Machine-learning estimates (not calculations).

According to ML-r2SCAN+U, ZnMg4O8 (space group Cm) has an effective mass (holes) of 3.9 mₑ.

According to ML-HSE06, a-Al20.4La10.4Si7.7O61.5 (remark: a learned potential made the glass) has a predicted E_gap (incl. tail states) of 5.48 eV.

At the ML-r2SCAN level, a neutral Al vacancy in Mg8Al3 (space group P-1) (Al-rich) shows an energy of formation of 0.75 eV.

According to ML-HSE06, Sr2CaRh3Se8 (space group R3m) has a predicted band-gap energy of 0.16 eV.

According to ML-r2SCAN+rVV10, InP(110) with a Pt(110) overlayer (remark: this method failed a lab check) has an ideal work of separation of 3.27 J/m2.

According to ML-r2SCAN+U and HSE06, KNbMn2Si4Se12 (space group P-1) has a static dielectric constant ε0 of 11.2.

At the ML-r2SCAN+rVV10 with HSE06 band edges level, the Sn(100)–1L PdSe2 interface (remark: this method failed a lab check) shows a Schottky barrier Φn of 0.69 eV.

According to ML-r2SCAN+rVV10, a-TaC (atomic ratio Ta:C = 39:61, mass density 2.826 g cm⁻³) (remark: a learned potential made the glass) has an E_form of 0.11 eV/atom.

At the ML-HSE06 level, La8CSe4S3 (space group R-3m) shows a predicted band-gap energy of 0.00 eV.

According to ML-r2SCAN+U, SmScO3 (space group Ibca) has a bulk modulus B0 of 154 GPa.

At the ML-r2SCAN level, a LiAlC(001) slab (space group P4/nmm) shows a valence band maximum below the vacuum level of 2.33 eV.

At the ML-r2SCAN level, V2Co2Si (space group C2/c) shows an ωp of 1.87 eV.